{"formula": "NaYCd2S4", "sg": "P-3m1", "case": "(0001) surface", "xc": "ML-r2SCAN meta-GGA", "valence band maximum below the vacuum level [eV]": 3.60}
{"formula": "Ga3LiTe5", "sg": "P2_13", "case": "(110) surface plane", "xc": "ML-r²SCAN+rVV10", "valence band maximum below the vacuum level [eV]": 5.46}